ML estimates:

According to ML-r2SCAN, Nb3Pt deposited on 3C-SiC(001) has an interfacial energy γ of 1.86 J m⁻².
At the ML-r2SCAN level, La3Sn7 on SiGe(110) shows an interfacial energy γ of 0.41 J m⁻².
At the ML-r2SCAN level, Mo3Ge deposited on zinc oxide (0001) shows an interfacial energy γ of 1.06 J m⁻².
According to ML-r2SCAN, Ti3Au deposited on silicon(001), with interfacial In has an interfacial energy γ of 0.34 J m⁻².
At the ML-r2SCAN level, Au2Pb deposited on silicon(111) shows an interfacial energy γ of 0.33 J m⁻².
At the ML-r2SCAN level, Mg2La deposited on germanium(111) shows an interfacial energy γ of -1.10 J m⁻².
At the ML-r2SCAN level, HfPd3 on GaN(10-10) shows an interfacial energy γ of 1.50 J m⁻².
According to ML-r2SCAN, titanium monosilicide deposited on 4H-SiC(0001) has an interfacial energy γ of 2.04 J m⁻².
According to ML-r2SCAN, Pt2Ge deposited on SiGe(110) has an interfacial energy γ of -0.25 J m⁻².
According to ML-r2SCAN, Hf5Si3 on Si(111), with segregated Zr has an interfacial energy γ of 0.56 J m⁻².
According to ML-r2SCAN, scandium monosilicide deposited on zinc selenide (001) has an interfacial energy γ of -0.75 J m⁻².
At the ML-r2SCAN level, Gd3Si5 on AlGaSb2(110) shows an interfacial energy γ of 0.21 J m⁻².
According to ML-r2SCAN, niobium-tin deposited on gallium antimonide (001) has an interfacial energy γ of 0.71 J m⁻².
At the ML-r2SCAN level, palladium monogermanide deposited on β-Ga2O3(100) shows an interfacial energy γ of 1.66 J m⁻².
According to ML-r2SCAN, V2AlC on BAs(001) has an interfacial energy γ of 0.96 J m⁻².
According to ML-r2SCAN, CoIn3 deposited on c-BN(001) has an interfacial energy γ of 4.67 J m⁻².
At the ML-r2SCAN level, Ni2In deposited on O-terminated diamond(001) shows an interfacial energy γ of -1.92 J m⁻².
At the ML-r2SCAN level, vanadium aluminum carbide deposited on InGaAs2(001) shows an interfacial energy γ of 0.68 J m⁻².
According to ML-r2SCAN, Rh2Sb on Si(111) has an interfacial energy γ of -0.95 J m⁻².
At the ML-r2SCAN level, Pt5Ga3 deposited on aluminum antimonide (001) shows an interfacial energy γ of -0.26 J m⁻².
At the ML-r2SCAN level, FeGe on InGaP2(110) shows an interfacial energy γ of 1.42 J m⁻².
According to ML-r2SCAN, VSi2 on 3C-SiC(001) has an interfacial energy γ of 2.66 J m⁻².
At the ML-r2SCAN level, VNi3 deposited on cadmium sulfide (10-10) shows an interfacial energy γ of 0.93 J m⁻².
At the ML-r2SCAN level, PtGe on Cd2SeTe(001) shows an interfacial energy γ of 0.81 J m⁻².
According to ML-r2SCAN, Zn on InAlP2(110) has an interfacial energy γ of 0.58 J m⁻².
At the ML-r2SCAN level, NbPtSi deposited on zinc telluride (001) shows an interfacial energy γ of 1.38 J m⁻².
At the ML-r2SCAN level, scandium diboride deposited on zinc telluride (110) shows an interfacial energy γ of 1.07 J m⁻².
At the ML-r2SCAN level, Mo2N on O-terminated diamond(111) shows an interfacial energy γ of -3.85 J m⁻².
At the ML-r2SCAN level, ZrIr2 deposited on aluminum phosphide (001) shows an interfacial energy γ of 0.73 J m⁻².
According to ML-r2SCAN, Rh2Sb on H-terminated diamond(001) has an interfacial energy γ of 1.21 J m⁻².
According to ML-r2SCAN, NbSn2 deposited on silicon(111), with interfacial As has an interfacial energy γ of 0.77 J m⁻².
At the ML-r2SCAN level, niobium monoboride deposited on cadmium selenide (000-1) shows an interfacial energy γ of 1.19 J m⁻².